A fitted model's guesses for known or invented materials:

At the ML-r²SCAN level, Zn$_{2}$Li$_{5}$Ge$_{2}$ (P$\bar{3}$m1) shows an enthalpy of formation of -0.34 eV atom⁻¹.

At the ML-r2SCAN+rVV10 level, Pm-3m SrMg(110) on P4/nmm AgLaOS(102) (remark: this method failed a lab check) shows a W$_{sep}$ of 1.43 J m⁻².

At the ML-r2SCAN+U level, Ba4NiScO8 (Cmmm) shows an estimated E$_{gap}$ of 0.39 eV.

According to an ML model of the study of adsorption in HSE06+D4 (starting from r2SCAN+rVV10's structures), the (100) surface plane of PtCsGe (Cmce) has a ΔE_H* (HSE06+D4) of 0.00 eV.

At the ML-r2SCAN+rVV10 with HSE06 band edges level, Hf(0001) on Li$_{3}$PO$_{4}$(110) (lithiophosphate structure) shows a Schottky barrier height for electrons of 3.45 eV.

According to ML-r2SCAN, quasi-harmonic to first order, LuLa$_{2}$NaSi$_{2}$O$_{8}$F$_{2}$ (P2$_{1}$) has a r²SCAN orientation-averaged coefficient of linear thermal expansion at 300 K of 9.2 ×10⁻⁶ K⁻¹.

At the ML model of a learned potential level, amorphous Ge29Sb20S43Se8 shows a mass per unit volume of 3.99 g/cc.

At the ML-r2SCAN+rVV10 with HSE06 band edges level, Pnma Ca$_{2}$Si(001) covered by Fm$\bar{3}$m Ir(110) (remark: this method failed a lab check) shows a Schottky barrier height for electrons of 0.54 eV.

At the ML-HSE level, a lithium interstitial in TlLiO$_{2}$ (P2$_{1}$/c) (remark: further charges may be stable) shows a (+/0) donor level above the valence band of 1.79 eV.

At the ML model of the study of a defect (r2SCAN, against HSE06's band edges) level, Sb on Sn's site in ZnIn2SnO6 (R3) (remark: further charges may be stable) shows a mid-gap defect formation energy in the most favourable chemical-potential limit of -1.82 eV.

According to ML-r²SCAN, largely disordered W$_{3}$Zr on top of a-HfO$_{2}$ (remark: a learned potential made the glass) has an unrelaxed W$_{ad}$ of 3.61 J m⁻².

According to ML-r2SCAN with HSE06's shift, non-crystalline Si$_{0.75}$Mg$_{0.25}$O$_{0.893}$N$_{0.571}$ (remark: a learned potential made the glass; this method failed a lab check) has an estimated Tauc gap of 5.29 eV.

According to ML-r2SCAN+rVV10, Ga2Hf (I4/mmm) (remark: without LO-TO splitting) has a highest phonon wavenumber at q = 0 (without LO–TO splitting) of 210 cm-1.

At the ML-r2SCAN+rVV10 with HSE06 band edges level, Pnma SrHfO$_{3}$(010)/R$\bar{3}$m SrZrN$_{2}$(10$\bar{1}$4) shows a valence band offset (SrHfO$_{3}$ relative to SrZrN$_{2}$) of -2.09 eV.

According to ML-r²SCAN, NaNdGa4S8 (Pc) has an electronic dielectric constant of 5.24.

According to ML-r2SCAN+rVV10, the (100) surface of Ge10Se3 (Im-3) has a specific surface energy of 0.84 J m⁻².